Estimates for ideal, clean interfaces

| Compound | Theory | Remark | Work of separation [J/m²] |
|---|---|---|---|
| Cmcm CaTi2O4(001) on Pnma SrZnO2(001) | ML-r²SCAN+rVV10 | this method failed a lab check: work of separation | 1.45 |
| full-Heusler Co₂FeAl(110)/orthorhombic PbBi₂S₄(001) | ML-r²SCAN+rVV10 | this method failed a lab check: work of separation | 2.1 |
| cubic Ca₃BiN(100)/cubic MgAl₂O₄(110) | ML-r²SCAN+rVV10 | - | 1.45 |
| orthorhombic ZrSi(001)/β-BiF₃(101) | ML-r²SCAN+rVV10 | this method failed a lab check: work of separation | 1.75 |
| tetragonal TiAl₃(101)/hexagonal C(0001) | ML-r²SCAN+rVV10 | - | 0.52 |
| orthorhombic ZnSiN₂(100)/orthorhombic ZnCl₂(110) | ML-r²SCAN+rVV10 | - | 1.15 |
| orthorhombic Pd₃Te₂(010)/orthorhombic TiGe₂(111) | ML-r²SCAN+rVV10 | - | 1.95 |
| Ba(110)/ZnF₂(110) interface | ML-r²SCAN+rVV10 | this method failed a lab check: a work of adhesion's change between two substrates | 2.3 |
| Al(111)/VN(001) interface | ML-r²SCAN+rVV10 | this method has passed no lab check, and failed one on pairs that react | 1.44 |
| cubic Ti₂C(100)/cubic LaS(100) | ML-r²SCAN+rVV10 | - | 1.61 |
| cubic AlAs(100)/L-Mg₂NF(001) | ML-r²SCAN+rVV10 | - | 1.41 |
| P63/mmc Ho(10-10) on Pm-3n Nb3Au(100) | ML-r²SCAN+rVV10 | - | 3.48 |
| Fd-3m HfMo2(100) on Pnma LaFeO3(100) | ML-r²SCAN+rVV10 | this method failed a lab check: work of separation | 2.63 |
| Pm-3m ScPt(111) on I4/mcm Ni2B(211) | ML-r²SCAN+rVV10 | - | 3.3 |
| CsCl-type HoRh(110)/cubic Laves phase MgCu₂(111) | ML-r²SCAN+rVV10 | - | 2.86 |
| rhombohedral Ni₃Se₂(10-11)/hexagonal MoP(10-10) | ML-r²SCAN+rVV10 | - | 1.49 |